Estimates, from a fitted model

# ML-estimated bulk modulus B [GPa]
Mn4 O9 Pd3 Si1: 150
Lu2 O11 Re4: 190
Hf1 Li2 O9 Si3: 90
P6/mmm K4Sb4NO6F: 29
Zr3Ni4Sb4: 110
Sm3Zn3As5: 69
Ag3 Na1 Rh2 S6: 69
TiN0.8928O0.0372: 290
Co1 O6 Ru1 Sr2: 140
MgS0.07Te0.93: 41
Al1 N1 Ta2: 230
Bi1 H1 Te1: 27
Ga$_{0.08}$In$_{0.92}$SiSe$_{3}$: 37
Sr(BrO3)2: 32
Hf3 N1: 160
Cr$_{0.51}$Te$_{0.49}$ (C2/m, #12): 52
Y(FeAs)2: 90
Ba2 Hf1 In4 Pt2: 65
Ni2RhB2: 240
Fe8 Hf3 I1: 140
Nd5 O12 Sc3: 160
K4 Pb9: 21
H2 Ni1 O5 Se1: 54
As1 P1 S4: 13
Fe2 Pd2 Pr3 Rh3: 110
Ni2 O4 Ti1: 180
Ce2 Ir1 Te8: 50
Ru1 Se2 V1: 90
Fe0.95Ru0.05Si: 180
S3 Sb7: 40
Co1 Ni1 Re1 Ru1: 280
SmLuO3: 160